Q: What does ML-r²SCAN give for a film of AlTl on a-Al₂O₃, with 7 interfacial O atoms per nm² (remark: a learned potential made the glass)?
A: The unrelaxed work of separation is 2.80 J/m^2.

Q: What does ML-HSE give for DyPtF7 in P21/c (remark: 4f levels left out)?
A: The predicted band gap E_g is 4.68 eV.

Task: estimate the ML-r²SCAN result for ScV₁₄Zn in P4/mmm.
Answer: G 38.0 GPa

Task: estimate the ML model of a dielectric-dependent hybrid with spin–orbit coupling result for the junction between NaNbO₃ and BaSnO₃, (001) orientation, at the in-plane lattice constant of GdScO₃ (remark: this method failed a lab check).
Answer: valence band offset of NaNbO₃ with respect to BaSnO₃ 0.58 eV

Q: What does ML-r²SCAN give for NH₄LiSeO₄ in Pna2₁?
A: The bulk modulus K is 29.1 GPa.

Q: What does ML-r2SCAN+rVV10 give for Ir(111) on Ni2Si(101) (Co2Si structure) (remark: this method failed a lab check)?
A: The work of separation is 4.51 J/m^2.

Task: estimate the ML model of the study of adsorption in HSE06 (starting from r2SCAN's structures) result for Ca₂Nb(11-21) surface in P-62m.
Answer: H adsorption energy (HSE06) -0.94 eV

Task: estimate the ML-r2SCAN+rVV10 with HSE06 band edges result for PbTiO₃ (100) [P4mm]/ZnO (10-10) [P6₃mc].
Answer: valence band offset of PbTiO₃ with respect to ZnO 0.50 eV

Q: What does ML-r²SCAN give for Cu2CdCaSe4 in I-42m?
A: The G is 8.3 GPa.

Task: estimate the ML-r²SCAN result for Y₈Ti₃P₃N₃O₄ in Cmmm.
Answer: formation energy per atom -2.25 eV per atom

Q: What does ML-HSE06 with spin–orbit coupling give for the junction between Al₀.₃₇₅Ga₀.₆₂₅P₀.₀₆₂₅Sb₀.₉₃₇₅ and AlSb, (001) orientation, at the in-plane lattice constant of In₀.₇₅Al₀.₂₅As (remark: this method failed a lab check)?
A: The valence band offset of Al₀.₃₇₅Ga₀.₆₂₅P₀.₀₆₂₅Sb₀.₉₃₇₅ with respect to AlSb is 0.23 eV.

Task: estimate the ML-r2SCAN+rVV10 with HSE06 band edges result for a titanium vacancy defect in Cd₂TiS₄ in P2₁/m (defect formation energy minimized over growth conditions) (remark: further charges may be stable).
Answer: energy of defect formation with the Fermi level at the gap centre 1.75 eV

Q: What does ML-r2SCAN+D3 give for amorphous germanium-arsenic-tellurium-selenium (22 at.% Ge, 23 at.% As, 5 at.% Te and 50 at.% Se) (remark: a learned potential made the glass)?
A: The predicted E_g excluding tail states is 1.53 eV.

Task: estimate the ML-r2SCAN+rVV10 with HSE06 band edges result for KLaS₂ (10-14) [R-3m]/Pb₂O₃ (10-1) [P2₁/c].
Answer: valence band offset of KLaS₂ with respect to Pb₂O₃ 0.41 eV

Q: What does ML-HSE06 with spin–orbit coupling give for In0.8125Al0.1875As0.75P0.25/In0.9375Al0.0625P on InP(001) (remark: this method failed a lab check)?
A: The valence band offset of In₀.₈₁₂₅Al₀.₁₈₇₅As₀.₇₅P₀.₂₅ with respect to In₀.₉₃₇₅Al₀.₀₆₂₅P is 0.32 eV.

Task: estimate the ML-r²SCAN result for MoC in Cmcm.
Answer: plasma frequency 5.58 eV

Q: What does ML-r2SCAN+rVV10 with HSE06 band edges give for CaGa₂As₂ (20-25) [R-3m]/ZrSiO₄ (100) [I4₁/amd]?
A: The valence band offset of CaGa₂As₂ with respect to ZrSiO₄ is 5.59 eV.

Q: What does ML-r²SCAN give for LiMgAlGeH₈(210) surface in Pnma?
A: The ionisation energy is 5.71 eV.

Task: estimate the ML-r2SCAN+rVV10 result for Pa₇In₁₀SBr₄₉ in I4/mmm.
Answer: hole effective mass 13.6 mₑ

Task: estimate the ML model of a dielectric-dependent hybrid with spin–orbit coupling result for the junction between PbTiO₃ and BaZrO₃, (001) orientation, at the in-plane lattice constant of SrTiO₃ (remark: this method failed a lab check).
Answer: conduction band offset of BaZrO₃ with respect to PbTiO₃ 1.44 eV

Task: estimate the ML-r2SCAN+rVV10 result for Li₂InAlSe₄ in I-4.
Answer: G 16.9 GPa

Q: What does ML-r2SCAN with hybrid band edges give for an a-Si₀.₉Al₀.₁O₁.₉₅/InGaP₂ gate stack (remark: a learned potential made the glass; this method failed a lab check)?
A: The conduction band offset of Si₀.₉Al₀.₁O₁.₉₅ with respect to InGaP₂ is 3.87 eV.

Task: estimate the ML-r²SCAN result for CoSn₂/AlSb (001).
Answer: interfacial energy σ 0.59 J/m^2

Q: What does ML-r²SCAN give for MgTaRu₂P₂ in P4/nmm?
A: The G is 77 GPa.

Q: What does ML-r2SCAN+rVV10 with HSE06 band edges give for TiC (100)/MoSi₂N₄ monolayer (remark: this method failed a lab check)?
A: The Φ_Bn is 0.77 eV.

Q: What does ML-r²SCAN give for Sr₄Ca₅In₆Ni₄ in P-6m2?
A: The predicted band gap E_g is 0.00 eV.

Task: estimate the ML-r2SCAN and r2SCAN+rVV10 result for Rb₂SnS₄ in C2/m.
Answer: static ε_r 7.4

Task: estimate the ML-r²SCAN result for Ta₃Re₂P₂(131) surface in Cmmm.
Answer: work function φ 4.32 eV

Task: estimate the ML-r²SCAN result for the (221) surface of In8Sb7 in C2/m.
Answer: work function φ 4.38 eV

Task: estimate the ML-r2SCAN+U+rVV10 and HSE06 result for double perovskite Tl₂NiMnO₆.
Answer: static ε_r 21.9

Task: estimate the ML-r2SCAN+rVV10 result for KMgScTe₃ in P2₁/m.
Answer: bulk modulus K 25.1 GPa

Q: What does ML-r²SCAN give for GdV4Sn4Sb2 in Pmma?
A: The predicted band gap E_g is 0.00 eV.